Calculated results with some random noise added

| Crystal | System | Functional | Binding energy associated with Al_Hf(-1) + Ti_Hf(0) → Al_Hf–Ti_Hf(-1) [eV] |
|---|---|---|---|
| monoclinic HfO2 | Al_Hf-Ti_Hf complex | approximate HSE06 | 0.38 |